Machine-learning estimates, not calculations

Formula, Symmetry, System, Method, Result
antiferrodistortive SrTiO₃, -, Cl-for-O substitution paired with a Mg-for-Sr substitution, estimated DFT-HSE06, binding energy (energy cost of separating the pair) for Cl_O[1+] + Mg_Sr[0] + h⁺ ⇌ (Cl_O-Mg_Sr)[2+] 0.38 eV
β-Ga₂O₃, "C2/m, No. 12", Br-for-O substitution paired with a N-for-O substitution, surrogate DFT-HSE06, binding energy (energy cost of separating the pair) for Br_O[1+] + N_O[3+] ⇌ (Br_O-N_O)[4+] -1.36 eV